Estimated by a model fitted to DFT

| Compound | Symmetry | Case | Method | Migration barrier [eV] |
|---|---|---|---|---|
| ZnO | - | N_i migration, -1 charge state | ML-DFT-r2SCAN | 1.54 |
| TiO2 | P42/mnm | P migration by the interstitial mechanism, rutile, charge +1 | surrogate DFT-r2SCAN | 1.11 |
| HfZrO4 | No. 7 | Cu_i migration, ordered ferroelectric, +2 charge state | ML-predicted DFT-r2SCAN | 1.71 |
| MoS2 | P63/mmc | Sb migration by the interstitial mechanism, bulk 2H, charge +1 | ML-estimated DFT-r2SCAN | 0.9 |
| Si | Fd-3m | Sr migration by the vacancy mechanism, diamond-cubic, on Si's site, paired with a vacancy of Si, charge 0 | ML-predicted DFT-r2SCAN | 2.46 |
| InGaZnO4 | No. 10 | Fe_i migration, ordered crystalline, +1 charge state | ML-DFT-HSE06 | 0.42 |
| Cu2O | No. 224 | S_i migration, cuprite, -2 charge state | estimated DFT-HSE06 | 0.39 |
| ZrSiO4 | No. 141 | C_i migration, zircon-type, neutral | estimated DFT-HSE06 | 1.78 |
| HfO2 | No. 29 | N_i migration, polar orthorhombic, +3 charge state | estimated DFT-r2SCAN | 0.94 |
| Si3N4 | No. 176 | Br_i migration, β-phase, +3 charge state | surrogate DFT-r2SCAN | 0.54 |
| ZnTe | - | diffusion of zinc-site antimony via zinc vacancies, +1 charge state | surrogate DFT-HSE06 | 1.71 |
| BeO | No. 186 | B_i migration, wurtzite, +1 charge state | estimated DFT-r2SCAN | 1.13 |